Machine-learning estimates for possibly hypothetical materials (not calculations).

When NbMo8 (I4/mmm) is calculated with ML-DFT-r2SCAN, the bulk modulus is 266 GPa.
We ran ML-r²SCAN+rVV10 on W2MoO4Se2 (P3m1) and found that its estimated slope of Eg versus the natural logarithm of volume is 0.4 eV.
We ran ML-r²SCAN with HSE06 band edges on AlAs(001) contacted by Rh2Sn (remark: this method failed a lab check) and found that its p-type barrier height is 1.0 eV.
When SrLi2Ga2AsP2 (Pmm2) is calculated with ML-DFT-r2SCAN, the imaginary part of the dielectric constant due to interband transitions at 1.25 eV is 2.9.
We ran ML-DFT-r2SCAN on Hf2Pb (I4/mcm) and found that its imaginary part of the dielectric constant due to interband transitions at 0.5 eV is 35.
When CaScRuIn2 (R-3m) is calculated with ML-DFT-r2SCAN, the E_coh is 3.8 eV/atom.
When RbTiZn2Ru2C10 (P63/mmc) is calculated with ML-DFT-r2SCAN, the reflectance at 650 nm is 31 %.
When Hf2Si (P63/mmc) is calculated with ML-DFT-r2SCAN, the DOS at EF is 0.25 per eV per atom.